rhombohedral Co1 Ni2 Y1 (space group R-3m, no. 166) by ML-DFT-r2SCAN => heat of formation -0.2 eV per atom
monoclinic Ca6 Cu6 Ni5 Ti1 Zr2 (space group Cm, no. 8) by ML-DFT-r2SCAN => estimated band gap 0.0 eV
amorphous Si0.67Sc0.18Al0.15O1.06N0.52 by an ML model of a learned potential => density ρ 2.8 g/cm³
SrTaO3 (space group Pm-3m), (111) surface by ML-DFT-r2SCAN => E_vac − EF 3.2 eV